Rough figures, taken from calculations and perturbed at random.

Evaluating the binding energy of the complex (energy released on pairing) for neutral pair from neutral constituents for the O–Nb complex (O_i–Nb_Zr) in monoclinic ZrO2 (P21/c, monoclinic) with approximate HSE06 gives about 0.92 eV.
The approximate HSE06 binding energy of the complex (energy released on pairing) for neutral pair from neutral constituents for B on Si's site next to Ge on Si's site in 4H-SiC (P63mc) is about -0.14 eV.
The binding energy of the complex (energy released on pairing) for neutral pair from neutral constituents for the Sb–Al complex (Sb_Ge–Al_Ge) in argutite (GeO2), according to approximate HSE06, is 3.62 eV.
Based on approximate HSE06, the binding energy of the complex (energy released on pairing) for neutral pair from neutral constituents for C on Ga's site next to Ca on Ga's site in wurtzite GaN (P63mc) is estimated at 4.08 eV.
Modelling the C–C complex (C_Si–C_Si) in alpha-quartz SiO2 (remark: C_Si–C_Si(0) may not be converged) with approximate HSE06, one finds that the binding energy of the complex (energy released on pairing) for neutral pair from neutral constituents is about -0.52 eV.
The approximate HSE06 prediction for the binding energy of the complex (energy released on pairing) for neutral pair from neutral constituents of the S–Be complex (S_N–Be_Al) in AlN is about 5.45 eV.
Method: approximate HSE06; property: binding energy of the complex (energy released on pairing) for neutral pair from neutral constituents; structure: the Zn–Zn complex (Zn_Ga–Zn_Ga) in GaP; value: -0.21 eV.
For Si on Sb's site next to Zn on Ga's site in zinc-blende GaSb (F-43m), we find the approximate HSE06 binding energy of the complex (energy released on pairing) for neutral pair from neutral constituents to be about -0.75 eV.
For the Si–Si complex (Si_N–Si_N) in beta-Si3N4, we find the approximate HSE06 binding energy of the complex (energy released on pairing) for neutral pair from neutral constituents to be 4.38 eV.
For the binding energy of the complex (energy released on pairing) for neutral pair from neutral constituents for the Be–As complex (Be_Si–As_Si) in 4H-SiC, the approximate HSE06 value is 3.65 eV.
